Estimates for ideal, clean interfaces

AuSn(10-11)/V3B4(112) by ML-estimated r²SCAN+rVV10 => work per unit area to separate the interface into two free surfaces 2.3 J/m²
Al(111) in contact with C-terminated W2C(110) by ML-estimated r²SCAN+rVV10 (remark: this method has passed no lab check, and failed one on pairs that react) => reversible work per unit area to separate the interface into two free surfaces 2.7 J/m²
monoclinic MoTe2(001)/Sb2Te2Se(0001) by ML-estimated r²SCAN+rVV10 (remark: this method failed a lab check: work of separation) => work per unit area to separate the interface into two free surfaces 0.3 J/m²
Er(10-11)/KTbS2(0001) by ML-estimated r²SCAN+rVV10 (remark: this method failed a lab check: work of separation) => work per unit area to separate the interface into two free surfaces 0.3 J/m²
Si2N2O(100)/RbAgO(101) by ML-estimated r²SCAN+rVV10 => work per unit area to separate the interface into two free surfaces 0.8 J/m²
Nb(110)/TaB(001) by ML-estimated r²SCAN+rVV10 => work per unit area to separate the interface into two free surfaces 4.6 J/m²
NbSb2(10-1)/BaI2(101) by ML-estimated r²SCAN+rVV10 (remark: this method failed a lab check: work of separation) => work per unit area to separate the interface into two free surfaces 0.3 J/m²
W2B(211)/BaZrO3(110) by ML-estimated r²SCAN+rVV10 (remark: this method failed a lab check: work of separation) => work per unit area to separate the interface into two free surfaces 1.9 J/m²
Ti(10-10)/NbTe2(10-1) by ML-estimated r²SCAN+rVV10 => work per unit area to separate the interface into two free surfaces 2.2 J/m²
Ti(0001)/CaP(10-10) by ML-estimated r²SCAN+rVV10 (remark: this method failed a lab check: work of separation) => work per unit area to separate the interface into two free surfaces 2.7 J/m²
Fe(110)/Mg3NF3(100) by ML-estimated r²SCAN+rVV10 (remark: this method failed a lab check: work of separation) => work per unit area to separate the interface into two free surfaces 1.3 J/m²
NiB(010)/Pt2Si(101) by ML-estimated r²SCAN+rVV10 => work per unit area to separate the interface into two free surfaces 2.5 J/m²